Learned estimates of DFT results for real and hypothetical materials (not calculations)

With ML-r²SCAN+rVV10 with HSE06 band edges, we obtain for Nb(110) on a Ta2O5(111) (B-type pentoxide structure) substrate an n-SBH of 0.66 eV. Calculations on Pd(001) on a HfO2(111) (baddeleyite structure) substrate with ML-r²SCAN+rVV10 with HSE06 band edges yield an n-SBH of 2.40 eV. With ML-r²SCAN+rVV10 with HSE06 band edges, we obtain for Ag(111) on an AlN(10−10) (wurtzite structure) substrate an n-SBH of 3.18 eV. With ML-r²SCAN+rVV10 with HSE06 band edges, we obtain for Au(001) on a ScN(001) (rock salt structure) substrate an n-SBH of 0.15 eV. Calculations on Na(110) on a ZrO2-terminated BaZrO3(001) (cubic perovskite structure) substrate with ML-r²SCAN+rVV10 with HSE06 band edges yield an n-SBH of 0.13 eV. With ML-r²SCAN+rVV10 with HSE06 band edges, we obtain for Mg(0001) on a MgGa2O4(001) (spinel structure) substrate an n-SBH of 0.50 eV. Calculations on Tl(0001) on YAlO3(100) (orthorhombic perovskite structure) with ML-r²SCAN+rVV10 with HSE06 band edges yield an n-SBH of 2.99 eV. Calculations on Cu3Au(111) on a La2SiO5(100) (X1 oxyorthosilicate structure) substrate with ML-r²SCAN+rVV10 with HSE06 band edges yield an n-SBH of 3.01 eV.